Approximate values: calculated results with some random noise added.

Density functional theory with approximate r2SCAN with HSE06 band edges puts the Schottky barrier to the valence band for the H-terminated diamond (110)–RuGa interface (remark: this method failed its lab check) at 0.88 eV.
In this work, the electron barrier height shift for Al for Si in plane 2 (site 3, with 4 Si as neighbours) at a contact of amorphous Ni0.50Si0.50 on Si, sample 4 at the approximate r2SCAN (VASP, relaxed) level is 0.3 eV.
Approximate DFT-r2SCAN E$_{seg}$ (relative to bulk In$_{0.5}$Ga$_{0.5}$P) for tin incorporated on aluminum, gallium or indium sites at the interface between In$_{0.5}$Al$_{0.5}$P and the In$_{0.5}$Ga$_{0.5}$P(001) substrate (impurity sheet density 0.78×10¹⁴ cm⁻²): about 0.07 eV.
For the segregation energy from bulk Si for Ga in place of Ge or Si at the interface of Si0.75Ge0.25 on Si(001) (1.69×10¹⁴ per cm²) (remark: the alloy is an ordered stand-in), the approximate DFT-r2SCAN value is -0.15 eV.
In this work, the GB segregation free energy for Mn-doped Co at 400 K at the approximate DFT-r2SCAN level is -0.28 eV.
What does approximate r2SCAN+rVV10 with HSE06 band edges give for the VBM of the bottom layer relative to the top layer of the 2D heterostructure GaSe/PbFI (remark: this method failed a lab check: barrier for holes)? -0.82 eV.
The approximate DFT-r2SCAN functional places the segregation energy from bulk Si for B in place of Ge or Si at the interface of Si0.5Ge0.5 on Si(111) (0.65×10¹⁴ per cm²) (remark: the alloy is an ordered stand-in) at about -0.20 eV.
Our approximate r2SCAN+rVV10 estimate of the work of separation (WoS) for F-43m TiPtGe(100) on P63/mmc YCuO2(11-22) is 2.9 J m⁻².
Approximate r2SCAN (VASP, relaxed) predicts the electron barrier height shift for substitutional P on Si site 4 (3 Ni and 3 Si neighbors) in layer 1 of the a-Ni$_{0.50}$Si$_{0.50}$/Si interface (sample 2) to be about -0.1 eV.
In the case of Sc-doped Ti at 450 K, the grain boundary segregation energy for the lowest-energy site from approximate DFT-r2SCAN is about 0.2 eV.
Estimated (-1/0) CTL above the VBM for the V$_\text{C}$-H$_\text{i}$ associate in carbon (Fd-3m) (approximate DFT-r2SCAN): about 2.1 eV.
Approximate r2SCAN+rVV10 with HSE06 band edges Schottky barrier to the conduction band for an YZn (110)/La$_{2}$Zr$_{2}$O$_{7}$ (110) stack (remark: this method failed a lab check: a barrier's change between two metals on one substrate): about 1.1 eV.
Next is Mg in Pd at 650 K, where approximate DFT-r2SCAN puts the GB segregation free energy at about -0.21 eV.
The value we adopt for the approximate r2SCAN with HSE06 band edges Schottky barrier to the conduction band of ScPd on Ge(110) (remark: this method failed its lab check) is 0.69 eV.
For the Hf$_\text{In}$-Mo$_\text{In}$ associate in cubic indium sesquioxide, approximate DFT-HSE06 gives the binding energy (> 0 is attractive) for neutral pair from neutral constituents as about -0.2 eV.
Note on the F$_\text{O}$-Ti$_\text{Mg}$ associate in magnesia (Fm-3m): binding energy (> 0 is attractive) for F$_\text{O}^{+1}$ + Ti$_\text{Mg}^{0}$ ⇌ (F$_\text{O}$–Ti$_\text{Mg}$)$^{+1}$ with approximate PBE0 is about 0.1 eV.
